SrO2SiSeS3 (P1); ML-r2SCAN+rVV10; predicted direct-gap volume deformation potential a_V 1.5 eV
Ba5In8Mn4O21 (I4/m); ML-r2SCAN+U; speed of longitudinal sound waves 5.3 km/s